| compound | theory | remark | work of separation [J/m²] |
|---|---|---|---|
| CoAl(110) in contact with B-terminated NbB2(0001) | ML-r²SCAN+rVV10 | this method failed a lab check | 3.96 |